Estimates, from a fitted model

For each compound: ML-estimated electron affinity [electron volts]; ML-estimated bandgap [eV]
BaGa3Ge2P2As3 is 3.58, 1.19
Sr3AlZn3N5 is 1.68, 2.19
Zn1.53Sn0.47N2 is 4.28, 1.42
Pd0.98Pt0.02Se is 5.21, 0.35
Ba2Tm2Ge2O9 is 1.11, 5.00
Tb3Zn3P5 is 3.61, 0.84
CdMg6Te7 is 3.28, 2.97
MnH6NCl3O is 2.28, 5.11
Rb3Hg2Br5 is 2.60, 3.09
GeAg2HgSe4 is 4.86, 0.95
IN is 4.23, 2.05
Zn0.91Sn1.09N2 is 4.67, 1.33
GeIBr2 is 3.58, 3.14
K2RbP (Fm-3m) is 1.05, 1.23
Cs5Cr3Cl14 is 3.63, 2.69
BaMn3Bi12S22 is 3.98, 0.85
iodine monofluoride is 4.66, 2.18
Ce2NF3 is 2.22, 2.60
Rb3AlP2 (Ibam) is 0.92, 1.60
BaCu2SnTe4 is 4.01, 0.85
Li0.99H0.01Eu2CI3N2 is 2.99, 2.09
Ba3FeTe4 is 2.90, 1.39
SnH6CNF3 is 2.39, 4.84
Ca3PBr9 is 2.98, 3.77
CdHg(OCN)4 is 2.94, 4.00
CH6NTiI3 is 4.10, 1.22
Pb0.16Cd0.84I2 is 3.75, 2.89
H6PdCNCl3 is 3.93, 2.69
CuSbSe0.08S1.92 is 3.47, 1.36
Cs4Si2Te5 is 2.02, 2.24
BaAg2SiSe4 is 3.81, 1.79